A fitted model's guesses for real and hypothetical materials

[ML-DFT-r2SCAN] Ta₂GeO [Cmmm, #65]: modulus of rigidity (G) = 86 GPa
[ML-DFT-r2SCAN] CaCd on an amorphous SiO₂ substrate (remark: a learned potential made the glass): unrelaxed work of adhesion = 2.22 J/m2
[ML-DFT-r2SCAN] Mg3Zn on amorphous HfO2 (remark: a learned potential made the glass; this method failed a lab check): effective workfunction Φ_eff = 3.27 eV
[ML-DFT-r2SCAN] ordered ZnTe₀.₇₅S₀.₂₅ [R3m, #160], T = 300 K: κL (isotopically pure) = 8.7 W m⁻¹ K⁻¹
[ML-DFT-r2SCAN] Pd₃NiGe₄ [Pm, #6]: B0 = 138 GPa
[ML-DFT-r2SCAN] VCuN3 [Cmcm], (131) surface: WF = 4.78 eV
[ML-r²SCAN with HSE06 band edges] Sb₂O₃ [Pccn, #56], Co_Sb, growth conditions giving the lowest defect formation energy (remark: further charges may be stable): defect formation enthalpy with the Fermi energy at midgap = 1.36 eV
[ML-r²SCAN+rVV10] ordered GeSe₀.₅Te₁.₅ [P3m1, #156], neutral Va_Se, Se-rich: E_f = 1.09 eV
[ML-r²SCAN+rVV10] K₂HgO₂ (001) with an AgCl (100) overlayer (remark: this method failed a lab check): work of interfacial separation = 0.45 J/m2
[ML-r²SCAN+rVV10] ordered AgMg₂CdInTe₀.₅S₄.₅ [C2, #5], neutral Va_Ag, Ag-rich: E_f = 1.18 eV
[ML-r²SCAN+rVV10] Ba₅V₂O₉(O₂) [C2/c, #15], (112) surface plane: specific surface energy = 0.78 J/m2
[ML-DFT-r2SCAN] TiCuP2 [P4/nmm]: bare plasma frequency ωpl = 4.08 eV